TlCl<sub>3</sub>'s ML-estimated modulus of rigidity is 6.3 GPa.

Ca<sub>2</sub>LiInSi<sub>2</sub>'s ML-estimated modulus of rigidity is 38.8 GPa.

CaSnGeO<sub>5</sub>'s ML-estimated modulus of rigidity is 52 GPa.

Ge<sub>0.3</sub>Sn<sub>0.7</sub>Br<sub>4</sub>'s ML-estimated modulus of rigidity is 5.3 GPa.